All results below come from a machine-learned surrogate that estimates what the named method would give; none is a calculation or measurement. Some random noise has been added.

In this work, the binding energy (positive if they attract) (between neutral defects) for the C–C complex (CO–CSi) in zircon-type HfSiO4 at the surrogate HSE06 hybrid DFT level is about 1.3 eV.
Modelling interstitial B next to interstitial W in rhombohedral LaAlO3 (R-3c) with surrogate HSE06 hybrid DFT, one finds that the binding energy (positive if they attract) (between neutral defects) is 1.9 eV.
With surrogate HSE06 hybrid DFT, the binding energy (positive if they attract) (between neutral defects) for a Re-for-Si substitution adjacent to Cu in an interstitial position (Re$_{\mathrm{Si}}$–Cu$_{\mathrm{i}}$) in 4H-silicon carbide is about 2.58 eV.
If you need the binding energy of the complex (neutral defects, positive means attraction) for a Se-on-O substitution next to a Te-on-O substitution (SeO–TeO) in beta-Ga2O3, surrogate HSE06 hybrid DFT gives -1.3 eV.
In the case of single-layer WSe2 with Sn on the W sublattice sitting right next to Ge occupying one W site, the pair dissociation energy (energy needed to split the neutral pair into isolated neutral defects) from surrogate HSE06 hybrid DFT is 1.0 eV.
The surrogate HSE06 hybrid DFT complex binding energy (neutral defects, energy released on pairing) for the Bi_S–Se_S center in 2H-MoS₂ is 0.1 eV.
